Approximate values from a learned model for known or invented materials.

[ML-r2SCAN+rVV10 with HSE06 band edges] 1L-MoSi2N4/CuZn (110) (remark: this method failed a lab check): Φ_Bn = 0.86 eV
[ML-r2SCAN+rVV10 with HSE06 band edges] 1L-MoTe2/Hf (0001) (remark: this method failed a lab check): Φ_Bn = 0.61 eV